Machine-learning estimates, not calculations

crystal, space group, case, functional, remark, result
beta-Ga2O3, C2/m, Al on Ga's site next to As on Ga's site, estimated hybrid DFT (HSE06), shallow levels aren't counted, (2+/0) transition level below the conduction band 1.28 eV
zinc-blende InP, F-43m, Sn on In's site next to interstitial Cu, surrogate hybrid DFT (HSE06), shallow levels aren't counted, (1+/0) donor level below the conduction band 0 eV
h-boron nitride, "P6_3/mmc, No. 194", B_N–F_i, ML-hybrid DFT (HSE06), shallow levels aren't counted, (2+/1+) double donor level below the conduction band 5.38 eV
HfZrO4 (HZO), "Pc, No. 7", "Ba_Zr–Hf_i, ordered alloy structure", surrogate hybrid DFT (HSE06), shallow levels aren't counted, (2-/3-) triple acceptor level below the conduction band 0.28 eV
beta-SiC, -, Cl atom occupying a Si lattice site paired with a Mn atom occupying a C lattice site, ML-estimated hybrid DFT (HSE06), shallow levels aren't counted, (3+/2+) triple donor level below the conduction band 1.76 eV
wurtzite aluminum nitride, "P6_3mc, No. 186", Ti_Al–Fe_i, ML-predicted hybrid DFT (HSE06), shallow levels aren't counted, (2+/1+) double donor level below the conduction band 3.17 eV
CuAu-I ordered As2GaIn, -, "Ge_Ga–O_As, ordered alloy structure", surrogate hybrid DFT (HSE06), shallow levels aren't counted, (2+/0) transition level below the conduction band 0.33 eV
α-quartz germanium dioxide, "P3_121, No. 152", Cd_Ge–V_Ge, ML-hybrid DFT (HSE06), shallow levels aren't counted, (2-/4-) transition level below the conduction band 0.59 eV
sinoite (disilicon dinitride oxide), -, Hf_Si–V_N, ML-estimated hybrid DFT (HSE06), shallow levels aren't counted, (2-/3-) triple acceptor level below the conduction band 0.12 eV
monoclinic HfO2, P21/c, Al on Hf's site next to interstitial N, estimated hybrid DFT (HSE06), shallow levels aren't counted, (2-/4-) transition level below the conduction band 1.69 eV
α-gallium nitride, -, In_Ga–V_Ga, ML-estimated hybrid DFT (HSE06), shallow levels aren't counted, (0/1-) acceptor level below the conduction band 1.81 eV
C-type scandium oxide, -, Fe_Sc–Mg_Sc, estimated hybrid DFT (HSE06), shallow levels aren't counted, (2+/1+) double donor level below the conduction band 5.37 eV
monoclinic zirconia, "P2_1/c, No. 14", Cl_O–Cr_i, estimated hybrid DFT (HSE06), shallow levels aren't counted, (6+/5+) transition level below the conduction band 5.13 eV
InGaZnO4 (IGZO), "P2/m, No. 10", "Al_In–Zn_Ga, ordered alloy structure", ML-estimated hybrid DFT (HSE06), shallow levels aren't counted, (1+/0) donor level below the conduction band 2.81 eV
hafnon (hafnium silicate), -, Si_Hf–Sn_Si, estimated hybrid DFT (HSE06), shallow levels aren't counted, (0/1-) acceptor level below the conduction band 2.18 eV
diamond-cubic germanium, -, Ag_Ge–Ga_Ge, estimated hybrid DFT (HSE06), shallow levels aren't counted, (1-/2-) double acceptor level below the conduction band 0.26 eV